Task: estimate the ML-DFT (r2SCAN) result for Cs4Na3Cu2As9O27 (R3m, No. 160).
Answer: electronic permittivity by r2SCAN 3.2

Task: estimate the ML-DFT (r2SCAN) result for the Ta(Cd) alloy at 450 K.
Answer: free energy of segregation to grain boundaries -0.4 eV

Task: estimate the ML-DFT (r2SCAN) result for amorphous SiO2/HfO2 with an oxide layer of 75% Sr and 25% Al (remark: a learned potential made the glass; this method failed a lab check; the HfO2 is largely crystalline).
Answer: threshold shift -0.89 V

Task: estimate the ML-r2SCAN+U and HSE06 result for YCu4Co3O12 (Im-3, No. 204).
Answer: static dielectric constant 20

Task: estimate the ML-r2SCAN+rVV10 with HSE06 band edges result for LiOH(001) on CaO2(001).
Answer: valence offset (film less substrate) -0.6 eV

Q: What does ML-DFT (r2SCAN) give for PbSiO3 (I4/m, No. 87)?
A: The electronic permittivity is 3.7.

Q: What does ML-r2SCAN with HSE06's shift give for amorphous Al15.1Si10.3Ta8.9O65.6 (remark: a learned potential made the glass; this method failed a lab check)?
A: The predicted Tauc gap is 5.1 eV.

Task: estimate the ML model of a dielectric-dependent hybrid + SOC result for the Sr0.5Pb0.5HfO3–NaNbO3 heterointerface (substrate: K0.5Na0.5NbO3(001)) (remark: this method failed a lab check).
Answer: electron barrier from the first layer into the second -1.4 eV

Task: estimate the ML-DFT-PBEsol result for Hf14TaTi19B30As14 (F-43m, No. 216).
Answer: bulk modulus 194 GPa

Q: What does ML-DFT (r2SCAN) give for LiAgAl2Se4 (Pmn21)?
A: The formation energy is -1.0 eV per atom.

Task: estimate the ML-r2SCAN+rVV10 result for Rb2PtTeSe (Imm2, No. 44).
Answer: hole mass 1.1 m_e

Task: estimate the ML-DFT (r2SCAN) result for CaMgSc4O8 (R3m, No. 160) (remark: without LO-TO splitting).
Answer: highest zone-center phonon 659 cm⁻¹